Estimated by a model fitted to DFT

surrogate r2SCAN+rVV10 gives I4/mcm Mo2B(001) on Fm-3m CaSe(100) (remark: this method failed a lab check: work of separation) an ideal work of separation of 1.32 J/m².

surrogate r2SCAN+rVV10 gives the GeO₂(100) [P4₂/mnm]/SnO(001) [P4/nmm] interface an ideal work of separation of 0.24 J/m².

surrogate r2SCAN+rVV10 predicts that R-3m Bi(01-12) on I4/mcm Ta2B(101) has an ideal work of separation of 2.5 J/m².

surrogate r2SCAN+rVV10 gives the AgAlS₂(110) [I4̄2d]/BN(0001) [P6₃/mmc] interface an ideal work of separation of 0.26 J/m².